Estimates for ideal, clean interfaces

[ML-predicted r2SCAN+rVV10] Hf3AlN(001)/NbP(001): work of separation = 3.64 J/m2
[ML-predicted r2SCAN+rVV10] PrH2(111)/NiTiO3(0001) (remark: this method failed a lab check: work of separation): work of separation = 1.98 J/m2